Compound & Symmetry & Case & Functional & Work function φ [eV] \\
\hline
Hf3TiN4 & R-3m & (01-18) surface & ML-r2SCAN & 2.2 \\